the PaCs2Br5F (107) surface (I4mm, #107) (from the bulk band edges) was studied in ML-r2SCAN+rVV10, where its VBM depth below vacuum equals 4.46 eV.
The (111) surface of Cu5O2(AsO4)2 (P-1) (from the bulk band edges) was studied in ML-r2SCAN, where its VBM depth below vacuum equals 6.52 eV.
the MgRa3Sb2O9 (0001) surface (P63/mmc, #194) (from the bulk band edges) was studied in ML-r2SCAN, where its VBM depth below vacuum equals 4.67 eV.
the MnCuBO3 (010) surface (P1, #1) (from the bulk band edges) was studied in ML-HSE06, where its VBM depth below vacuum equals 5.29 eV.
Within ML-HSE06, the (001) surface of RhSbS (Pnma) (from the bulk band edges) is found to have a VBM depth below vacuum of 5.56 eV.
Within ML-HSE06, the (112) surface of SrCa4O5 (C2/m) (from the bulk band edges) is found to have a VBM depth below vacuum of 4.91 eV.
Within ML-r2SCAN, the (10-1) surface of Cu5InSi2Se8 (C2) (from the bulk band edges) is found to have a VBM depth below vacuum of 5.04 eV.
Within ML-HSE06, the VSb2Te4 (10-14) surface (R-3m, #166) (from the bulk band edges) is found to have a VBM depth below vacuum of 4.71 eV.
the LaAgS2O8 (11-1) surface (P-1, #2) (from the bulk band edges) was studied in ML-HSE06, where its VBM depth below vacuum equals 8.06 eV.
the NiMg2N2 (101) surface (I4/mmm, #139) (from the bulk band edges) was studied in ML-HSE06, where its VBM depth below vacuum equals 4.16 eV.
Within ML-r2SCAN+U, the (10-2) surface of KRb8Li3Mn4F24 (Pc) (from the bulk band edges) is found to have a VBM depth below vacuum of 4.85 eV.
The (001) surface of Sc2GeSe4 (C2/m) (from the bulk band edges) was studied in ML-r2SCAN+rVV10, where its VBM depth below vacuum equals 5.04 eV.